Estimated by a model fitted to DFT

With ML-predicted r2SCAN+rVV10, we obtain for orthorhombic V2C (110) on top of tetragonal NbGa3 (101) a work per unit area to separate the interface into two free surfaces of 4.52 J m-2.